Crystal  Symmetry  Functional  Remark  Highest-frequency Γ mode without LO–TO splitting [cm⁻¹]
AgGaS2  Pna21  ML-DFT-r2SCAN  without LO-TO splitting  371
lithium magnesium platinum sulfide (Li4MgPtS4)  C2/m  ML-HSEsol  without LO-TO splitting  461
barium vanadium fluoride (Ba2V3F10)  C2/m  ML-r2SCAN+U  without LO-TO splitting  493
magnesium iron scandium oxide (MgFeScO4)  Imma  ML-r2SCAN+U  without LO-TO splitting  664
copper cobalt rhodium oxide (Cu3CoRh2O6)  C2/m  ML-r2SCAN+U  without LO-TO splitting  693
potassium indium sulfide (KInS2)  C2/c  ML-r2SCAN+rVV10  without LO-TO splitting  343
PN  P6_3/mmc  ML-r2SCANh  without LO-TO splitting  1122
mercury platinum chloride (HgPtCl6)  P-31c  ML-r2SCAN+rVV10  without LO-TO splitting  346
Sc8In4Se9O9  P-1  ML-DFT-r2SCAN  without LO-TO splitting  621
LaPO4  C222_1  ML-DFT-r2SCAN  without LO-TO splitting  1081
Nb6I13F  Pmmm  ML-r2SCAN+rVV10  without LO-TO splitting  340
LiCa4SbP4  P3_221  ML-DFT-r2SCAN  without LO-TO splitting  376
Mg2Se3O8  C2/c  ML-DFT-r2SCAN  without LO-TO splitting  882
Sm2MgSnO6  P21/c  ML-DFT-r2SCAN  without LO-TO splitting  655
strontium silver palladium fluoride (SrAg2PdF6)  P2_1/c  ML-DFT-r2SCAN  without LO-TO splitting  480
Mg2Sn2SbP3  C2  ML-r2SCAN+rVV10  without LO-TO splitting  354
CaMgAs2O7  P1  ML-DFT-HSE06  without LO-TO splitting  937
calcium strontium iridium silicide (Ca3SrIr2Si9)  Fmmm  ML-DFT-r2SCAN  without LO-TO splitting  445
bismuth indium tin sulfide (BiInSn2S5)  Cmc2_1  ML-DFT-r2SCAN  without LO-TO splitting  317
Cu2MgSnTe2S2  Fmm2  ML-r2SCAN+rVV10  without LO-TO splitting  326
Sr3Eu2CuSeO4  P4/mmm  ML-DFT-r2SCAN  without LO-TO splitting  473
MgCoGeO4  Pnma  ML-r2SCAN+U  without LO-TO splitting  810
SrTaTi2AlO9  C2/c  ML-DFT-r2SCAN  without LO-TO splitting  881
Ba3Fe2SiO9  P63mc  ML-r2SCAN+U  without LO-TO splitting  865